Within ML-r2SCAN+rVV10, the (100) surface of P2S3 (C2/m) (from the bulk band edges) is found to have an ionization potential of 5.54 eV.

The (011) surface of copper(II) metavanadate (CuV$_2$O$_6$) (P$\bar{1}$) (from the bulk band edges) was studied in ML-hybrid DFT (HSE06), where its ionization potential equals 9.12 eV.

The (100) surface of MgNiO2 (I41/amd) (from the bulk band edges) was studied in ML-hybrid DFT (HSE06), where its ionization potential equals 5.83 eV.

The (21-31) surface of Cs12BaI14 (R-3) (from the bulk band edges) was studied in ML-DFT (r2SCAN), where its ionization potential equals 5.41 eV.

the K$_6$Pd$_3$Au$_2$F$_{17}$(11$\bar{1}$) surface (P2$_1$/c) (from the bulk band edges) was studied in ML-DFT (r2SCAN), where its ionization potential equals 5.69 eV.

the H$_8$C$_9$NClO$_3$(11$\bar{2}$0) surface (P6$_3$mc) (from the bulk band edges) was studied in ML-DFT (r2SCAN), where its ionization potential equals 5.87 eV.

The (11-1) surface of Ba6RhN2Br3 (C2/m) (from the bulk band edges) was studied in ML-r2SCAN+rVV10, where its ionization potential equals 2.89 eV.

the Ac$_3$NbO$_7$(010) surface (Pnma) (from the bulk band edges) was studied in ML-hybrid DFT (HSE06), where its ionization potential equals 4.30 eV.

Within ML-hybrid DFT (HSE06), the (111) surface of barium cuprate (BaCuO$_2$) (Cmcm) (from the bulk band edges) is found to have an ionization potential of 4.91 eV.

Within ML-DFT (r2SCAN), the (10-10) surface of Nd3NiGaS7 (P63) (from the bulk band edges) (remark: 4f levels left out) is found to have an ionization potential of 5.65 eV.

Within ML-DFT (r2SCAN), the Mg$_3$GeO$_5$(111) surface (P4/nmm) (from the bulk band edges) is found to have an ionization potential of 6.02 eV.

The (103) surface of Ge$_2$O(BO$_3$) (P2$_1$/c) (from the bulk band edges) was studied in ML-hybrid DFT (HSE06), where its ionization potential equals 6.93 eV.

The (110) surface of germanium(IV) oxide (GeO$_2$) (C2/c) (from the bulk band edges) was studied in ML-DFT (r2SCAN), where its ionization potential equals 8.90 eV.

The (10-13) surface of Ge3TeSe2 (P3m1) (from the bulk band edges) was studied in ML-hybrid DFT (HSE06), where its ionization potential equals 4.78 eV.

Within ML-DFT (r2SCAN), the (100) surface of malayaite (CaSnSiO$_5$) (from the bulk band edges) is found to have an ionization potential of 7.21 eV.

The (103) surface of baria (BaO) (P4/nmm) (from the bulk band edges) was studied in ML-hybrid DFT (HSE06), where its ionization potential equals 3.58 eV.

an YBiSc2S6(0001) slab (R3) (from the bulk band edges) was studied in ML-DFT (r2SCAN), where its ionization potential equals 6.05 eV.

Within ML-hybrid DFT (HSE06), the Ag$_2$PdSnF$_8$(110) surface (P$\bar{1}$) (from the bulk band edges) is found to have an ionization potential of 7.79 eV.

The (110) surface of Li2CaPN3 (C2/c) (from the bulk band edges) was studied in ML-hybrid DFT (HSE06), where its ionization potential equals 3.72 eV.

the BaCa$_2$Te$_3$(0001) surface (P$\bar{3}$m1) (from the bulk band edges) was studied in ML-DFT (r2SCAN), where its ionization potential equals 2.93 eV.

Within ML-DFT (r2SCAN), the CsLi$_5$Se$_3$(001) surface (Pmma) (from the bulk band edges) is found to have an ionization potential of 2.78 eV.

The (120) surface of HgZn3Te4 (Pmn21) (from the bulk band edges) was studied in ML-DFT (r2SCAN), where its ionization potential equals 5.19 eV.

the K$_4$Li$_4$CdHI$_5$F$_6$(31$\bar{1}$) surface (C2/c) (from the bulk band edges) was studied in ML-hybrid DFT (HSE06), where its ionization potential equals 6.07 eV.

the Sc$_6$SnGe$_2$Se$_4$S$_8$(100) surface (P2$_1$) (from the bulk band edges) was studied in ML-hybrid DFT (HSE06), where its ionization potential equals 5.29 eV.

The (111) surface of Ba2PtO2 (I4/mmm) (from the bulk band edges) was studied in ML-hybrid DFT (HSE06), where its ionization potential equals 2.86 eV.

the RaCo$_2$(AsO$_4$)$_2$(01$\bar{1}$2) surface (R$\bar{3}$) (from the bulk band edges) was studied in ML-hybrid DFT (HSE06), where its ionization potential equals 6.75 eV.

the Ba$_2$(AsO$_4$)F(20$\bar{1}$) surface (C2/m) (from the bulk band edges) was studied in ML-DFT (r2SCAN), where its ionization potential equals 5.93 eV.

Within ML-hybrid DFT (HSE06), the AlZrBr$_7$(010) surface (Pc) (from the bulk band edges) is found to have an ionization potential of 8.03 eV.

Within ML-hybrid DFT (HSE06), the NaAlSe$_2$(101) surface (I$\bar{4}$2d) (from the bulk band edges) is found to have an ionization potential of 5.87 eV.

the LaCuTeSe(110) surface (P2$_1$/c) (from the bulk band edges) was studied in ML-hybrid DFT (HSE06), where its ionization potential equals 4.70 eV.

The (010) surface of C2H6ZnO6 (P21/c) (from the bulk band edges) was studied in ML-r2SCAN+rVV10, where its ionization potential equals 7.17 eV.

Within ML-hybrid DFT (HSE06), the (010) surface of lithium indium pyrophosphate (LiInP$_2$O$_7$) (P2$_1$) (from the bulk band edges) is found to have an ionization potential of 9.42 eV.